Estimated by a model fitted to DFT

Calculations on interstitial C next to interstitial Cu in zinc-blende SiGe (F-43m) (an ordered alloy) with ML-predicted HSE06 hybrid DFT yield an association energy (neutral defects, positive means attraction) of 1.34 eV.